Surrogate-model predictions

ML-predicted r²SCAN run on HfSiO4 (I41/amd), P migration by the interstitial mechanism, zircon-type, charge +1 finished: migration barrier = 1.11 eV
ML-r²SCAN run on rutile GeO2, Co diffusing interstitially, net charge 0 finished: migration barrier = 0.29 eV